Surrogate-model predictions

Ba occupying one Ge site immediately neighbouring Cl at an interstitial site in quartz-type GeO2 was studied in ML-HSE06 (remark: shallow levels aren't counted), where its thermodynamic 0/-1 level above the valence band equals 2.04 eV.
Within ML-HSE06, C substituting for O beside a C atom occupying an O site in hexagonal La2O3 is found to have a binding energy (positive if they attract) (C_O(+2) + C_O(+4) → C_O–C_O(+6)) of 1.92 eV.
As at a site normally held by N and an interstitial Na atom on neighbouring sites in cubic BN was studied in ML-HSE06 (remark: shallow levels aren't counted), where its transition level below conduction band (+1/0) equals 0.46 eV.
Within estimated HSE06, the nearest-neighbour configuration of Ga substituting for In and a single C atom replacing P in zinc-blende InP (F-43m) is found to have a pair binding energy at total charge -1 of -0.07 eV.
Within surrogate HSE06, Nb substituting for Al beside Cd in place of one Al atom in wurtzite AlN (remark: shallow levels aren't counted) is found to have a +1/0 level relative to the VBM of 3.49 eV.
Within ML-HSE06, the Nb_Ga substitutional defect paired with Zr substituting for Ga at nearest-neighbour distance in wurtzite GaN is found to have a binding energy at E_F = mid-gap of -0.73 eV.
The Si-on-Ti substitution paired with the Cr_i defect at nearest-neighbour distance in rutile TiO2 was studied in ML-HSE06, where its binding energy (positive if they attract) (Si_Ti(0) + Cr_i(+1) → Si_Ti–Cr_i(+1)) equals 0.31 eV.
Within estimated HSE06, the nearest-neighbour pair of I substituting for O and substitutional F on the O site in monoclinic HfO2 (P21/c) is found to have a defect-pair binding energy for F_O(+1) + I_O(+1) → F_O–I_O(+2) of 0.18 eV.
The W_Zn-Y_Ga pair in crystalline InGaZnO4, with Ga and Zn ordered in rows was studied in ML-predicted HSE06, where its defect-pair binding energy for W_Zn(+2) + Y_Ga(0) → W_Zn–Y_Ga(+2) equals 0.09 eV.
An empty O lattice site with the Zn_i defect as its nearest neighbour in wurtzite ZnO (P63mc) was studied in estimated HSE06, where its fixed-charge binding energy for v_O(+2) + Zn_i(+2) → v_O–Zn_i(+4) equals -1.57 eV.
A Mg_Ga substitution next to Na substituting for Ga in zinc-blende GaAs was studied in surrogate HSE06 (remark: shallow levels aren't counted), where its transition level above valence band (-1/-2) equals 0.42 eV.
Vacancy-assisted Al on Zr sites (with V_Zr) in the -5 charge state in ZrO2 (P42/nmc) (tetragonal) was studied in ML-r2SCAN, where its diffusion barrier equals 2.87 eV.
The complex formed by vanadium at an interstitial site and a Ta dopant on a Be site in wurtzite BeO was studied in ML-HSE06 (remark: shallow levels aren't counted), where its trap level E_t − E_v (+4/+3) equals 3.2 eV.
An interstitial O atom and the S-on-Ge substitution side by side in α-Ge was studied in ML-HSE06 (remark: shallow levels aren't counted), where its thermodynamic charge transition level (+1/0) from the valence band equals 0.3 eV.
Germanium on the gallium site next to zinc replacing a gallium atom in β-Ga2O3 was studied in ML-estimated HSE06, where its binding energy of the 0 complex equals 0.52 eV.
Within ML-predicted HSE06, substitutional N on the C sublattice paired with a K_i interstitial in diamond (C) is found to have a fixed-charge binding energy for N_C(-1) + K_i(+1) → N_C–K_i(0) of 2.66 eV.
The Hf_Sn-La_Sn pair in alpha-SnO (P4/nmm) was studied in surrogate HSE06 (remark: shallow levels aren't counted), where its position of the +1/-1 level above the VBM equals 0.37 eV.
A complex of Be substituting for Si and substitutional Sb on the Si site at nearest-neighbour separation in 4H-SiC was studied in estimated HSE06, where its binding energy (positive if they attract) (between neutral defects) equals 3.4 eV.
The +2 state of diffusing Ag interstitials in ZnS (zinc-blende) was studied in ML-HSE06, where its long-range migration barrier equals 0.43 eV.
Within ML-HSE06, substitutional Na on the In sublattice next to Zn at an In site in In0.5Ga0.5As, with In and Ga in alternate (001) planes (the real alloy is mostly random) is found to have a stabilization energy of the pair in Na_In(0) + Zn_In(-1) → Na_In–Zn_In(-1) of 0.13 eV.
Interstitial F next to interstitial Ni in bixbyite In2O3 was studied in ML-HSE06 (remark: shallow levels aren't counted), where its +1/0 charge-state transition energy above the VBM equals 2.43 eV.
Within ML-HSE06, Ga on Hf's site next to Ge on Si's site in hafnon, HfSiO4 is found to have a complex binding energy for total charge -1 of 0.19 eV.
Within surrogate HSE06, N on O's site next to Zn on Si's site in α-quartz SiO2 (P3221) is found to have a binding energy (positive if they attract) (N_O(0) + Zn_Si(-1) → N_O–Zn_Si(-1)) of 1.82 eV.
One Zn atom in place of a host Mg atom as a nearest neighbour of the Ni_i defect in rock-salt MgO was studied in ML-estimated HSE06 (remark: shallow levels aren't counted), where its -1/-2 ionization level above the VBM equals 6.53 eV.